Approximate values: calculated results with some random noise added.

In the approximate r2SCAN+rVV10 description of an orthorhombic CaAg(010)/cubic LaPt2(111) stack, the W_sep is 1.6 J m-2.
The approximate r2SCAN+rVV10 data give the W_sep for P-1 Bi4O7(010) on R-3m RbDyS2(0001) as 0.6 J m-2.
For a film of Nb(110) on polar orthorhombic hafnia-structured ZrO2(100) (remark: this method failed a lab check: a work of adhesion's change between two substrates), we find the approximate r2SCAN+rVV10 W_sep to be 2.38 J m-2.
Q: What is the approximate r2SCAN+rVV10 W_sep for P63/mmc PtSn(10-10) on P-3m1 TiSe2(0001)? A: about 0.7 J m-2.
When an orthorhombic BaCO3(001)/hexagonal ZnO(10-10) stack is treated with approximate r2SCAN+rVV10, the W_sep is 1.10 J m-2.
The W_sep for a film of Sr(001) on Ta2C(01−11), according to approximate r2SCAN+rVV10, is about 1.96 J m-2.
System: a film of Cu(111) on Cu2O(111) (remark: this method failed a lab check: a work of adhesion's change between two substrates); functional: approximate r2SCAN+rVV10; W_sep: about 1.91 J m-2.
If you need the work of separation W_sep for BL Ti2PSe2 (remark: this method failed a lab check: work of separation), approximate r2SCAN+rVV10 gives about 0.12 J m-2.
With exchange and correlation described by approximate r2SCAN+rVV10, the W_sep for a TiSi2(001) [Cmcm]/monoclinic NbAs2(20-1) stack is about 2.40 J m-2.
For a hexagonal LaCu2(0001)/monoclinic V2O5(001) stack (remark: this method failed a lab check: work of separation), approximate r2SCAN+rVV10 gives the W_sep as 4.51 J m-2.
What does approximate r2SCAN+rVV10 give for the W_sep of a D019 Ti3Al(0001)/spinel ZnRh2O4(111) stack (remark: this method failed a lab check: work of separation)? 5.06 J m-2.
Checked the approximate r2SCAN+rVV10 W_sep for a hexagonal Cr2AlC(0001)/columbite-type CaNb2O6(100) stack (remark: this method failed a lab check: work of separation) and got about 0.47 J m-2.
Turning to C2/m CuAl(10-1) on I4/mmm TiH2(101), the approximate r2SCAN+rVV10 W_sep amounts to 2.38 J m-2.
The table lists the approximate r2SCAN+rVV10 W_sep for a cubic ScPt3(100)/trigonal Ce2N2Se(01-11) stack (remark: this method failed a lab check: work of separation) as 2.16 J m-2.
Approximate r2SCAN+rVV10 puts the W_sep for a body-centered cubic W(110)/chalcopyrite CuInTe2(110) stack (remark: this method failed a lab check: work of separation) at 1.71 J m-2.
The approximate r2SCAN+rVV10 value of the W_sep for a rhombohedral Y2C(0001)/β-BaB2O4(11-20) stack (remark: this method failed a lab check: work of separation) is 0.81 J m-2.
Modelling a cubic LaH2(111)/C11b TaNi2(110) stack with approximate r2SCAN+rVV10, one finds that the W_sep is about 2.29 J m-2.
The approximate r2SCAN+rVV10 prediction for the W_sep of a CuAu-type NbIr(110)/cubic LaAlO3(110) stack (remark: this method failed a lab check: work of separation) is 2.52 J m-2.
